Machine-learning estimates, not calculations

surrogate HSE06 run on α-quartz SiO2 (P3221), 1NN complex of one Te atom in place of a host O atom with one N atom in place of a host O atom finished: binding energy in the neutral charge state = 0.73 eV
ML-estimated HSE06 run on rutile TiO2 (P42/mnm), F at an interstitial site as a nearest neighbour of Sc on the Ti sublattice finished: binding energy (positive if they attract) (Sc_Ti(-1) + F_i(0) → Sc_Ti–F_i(-1)) = 0.18 eV
ML-predicted HSE06 run on monoclinic HfO2, nearest-neighbour pair of the Cr_i defect and one Re atom in place of a host Hf atom finished: energy gain upon Re_Hf(+1) + Cr_i(+2) → Re_Hf–Cr_i(+3) = 0.05 eV
ML-estimated HSE06 run on 2H-WS2, nearest-neighbour configuration of Al substituting for W and Ga on the W sublattice finished: pair binding energy (Al_W(-1) + Ga_W(0) → Al_W–Ga_W(-1)) = 0.36 eV
estimated HSE06 run on rutile GeO2, Zn replacing a Ge atom paired with a Fe interstitial finished: binding energy (positive if they attract) (between neutral defects) = 5.9 eV
estimated HSE06 run on rutile SnO2, single Ga atom replacing O as a nearest neighbour of W occupying one Sn site finished: energy released by the reaction Ga_O(+3) + W_Sn(+2) → Ga_O–W_Sn(+5) = -1.33 eV
surrogate HSE06 run on wurtzite AlN (P63mc), nearest-neighbour configuration of Li substituting for Al and a single As atom replacing N finished: binding energy (attraction positive) for As_N(+2) + Li_Al(0) → As_N–Li_Al(+2) = 4.7 eV
surrogate HSE06 run on zinc-blende InP, Ga_P-Lu_In complex finished: binding energy with pair and constituents neutral = 0.17 eV